A fitted model's guesses for real and hypothetical materials (not calculations).

[ML-r2SCAN+rVV10] Ir(110) contact to monolayer SnSe: unrelaxed work of adhesion = 3.77 J m-2
[ML-r2SCAN+rVV10] TiN(100) contact to monolayer GaSe: unrelaxed work of adhesion = 0.59 J m-2